Estimates, from a fitted model

# ML-estimated C_44 [GPa]; ML-estimated thermal conductivity λ [W m⁻¹ K⁻¹]; ML-estimated Debye temperature [K]; ML-estimated ΔH_f [eV/atom]; ML-estimated highest optical mode frequency [cm⁻¹]
VB$_{2}$C$_{2}$, 180, 47.6, 1100, -0.36, 1093
Au$_{3}$Ru$_{10}$Mo, 120, 27.1, 380, 0.08, 253
Zn$_{0.16}$Pt$_{0.84}$, 90, 41.9, 260, -0.19, 204
Nd3Se4, 33, 2.25, 230, -2.2, 195
CuI$_{2}$ (copper(II) iodide), 9, 1.48, 130, -0.23, 184
Zr$_{0.99}$Mg$_{0.01}$, 34, 19.9, 280, -0.06, 167
CdRb$_{2}$H$_{10}$B$_{2}$, 5.9, 1.22, 230, -0.25, 2374
Ga$_{6}$MnPr$_{4}$Ge$_{6}$, 44, 8.1, 270, -0.61, 256